Machine-learning estimates, not calculations

According to estimated HSE06, the Ge-As pair (Ge(La)–As(La)) in hexagonal lanthanum oxide [P-3m1] has a binding energy of the complex (energy cost of separating the pair) for neutral pair from neutral constituents of 0.62 eV.
At the ML-estimated HSE06 level, the complex formed by a vanadium substitutional and a Re substitutional in diamond (carbon) shows a binding energy of the complex (energy cost of separating the pair) for neutral pair from neutral constituents of 3.07 eV.